{"formula": "PaH₂₆C₂₀NO₆", "sg": "P1̄", "xc": "ML-r²SCAN+rVV10 shifted to the HSE06 gap", "estimated blueshift of the absorption onset from the bandgap [eV]": 0.057}
{"formula": "LiTiInBr₄", "sg": "P2₁/m", "xc": "ML-r²SCAN+U+rVV10 shifted to the HSE06 gap", "estimated blueshift of the absorption onset from the bandgap [eV]": 0.160}
{"formula": "CaP₂O₆", "sg": "P1̄", "xc": "ML-r²SCAN shifted to the HSE06 gap", "estimated blueshift of the absorption onset from the bandgap [eV]": 0.670}
{"formula": "RbAgHfSe3", "sg": "Cmcm", "xc": "ML-r²SCAN+rVV10 shifted to the HSE06 gap", "estimated blueshift of the absorption onset from the bandgap [eV]": 0.120}